ML-r2SCAN meta-GGA gives hexagonal Nb₄BiC₂As (space group No. 187) a plasma energy of 4.66 eV.

ML-r2SCAN meta-GGA predicts that Rh3Pd4Bi4 (space group Pmmm) has a plasma energy of 3.33 eV.

ML-r2SCAN meta-GGA predicts that monoclinic KMg₁₁Ag (space group No. 12) has a plasma energy of 4.97 eV.

ML-r2SCAN meta-GGA gives triclinic Sr₃La₂₁In₇SnPt₈ (space group No. 2) a plasma energy of 1.39 eV.

ML-r2SCAN meta-GGA predicts that MgHfAuZn (space group F-43m) has a plasma energy of 5.57 eV.

ML-r2SCAN meta-GGA predicts that NbAl3FeRuPt6 (space group P4/mmm) has a plasma energy of 3.84 eV.

ML-r2SCAN meta-GGA gives tetragonal NaSr₂Ge₂ (space group No. 127) a plasma energy of 2.36 eV.

ML-r2SCAN+rVV10 predicts that orthorhombic ThRh₂As (space group No. 33) has a plasma energy of 1.49 eV.

ML-r2SCAN meta-GGA gives tetragonal NdVZn (space group No. 129) a plasma energy of 2.76 eV.

ML-r2SCAN meta-GGA predicts that MnRhPtGa (space group I-4m2) has a plasma energy of 3.27 eV.

ML-r2SCAN meta-GGA predicts that tetragonal Sc₆NiPtAu₄ (space group No. 123) has a plasma energy of 5.59 eV.

ML-r2SCAN meta-GGA gives Ca6Al14FePt6Rh4 (space group Pm) a plasma energy of 2.93 eV.

ML-r2SCAN meta-GGA gives monoclinic Zr₁₀Sc₂InAg₆Rh₂ (space group No. 12) a plasma energy of 2.28 eV.

ML-r2SCAN meta-GGA predicts that monoclinic Y₂Pt₂Si (space group No. 15) has a plasma energy of 2.56 eV.

ML-r2SCAN meta-GGA predicts that W2Mo5Cr (space group P2/m) has a plasma energy of 5.95 eV.

ML-r2SCAN meta-GGA predicts that orthorhombic Y₃Hf₄Si₄ (space group No. 71) has a plasma energy of 2.45 eV.